# Values estimated by a neural network for materials that may not exist

With ML-r2SCAN, we obtain for the AuAl2/c-BN(110) interface an interface energy of 3.30 J/m².
Calculations on CaZrO3/LaAl0.5Sc0.5O3 on SrZrO3(001) with an ML model of a dielectric-dependent hybrid + spin-orbit coupling (remark: this method failed a lab check) yield a hole barrier from the first layer into the second of -0.50 eV.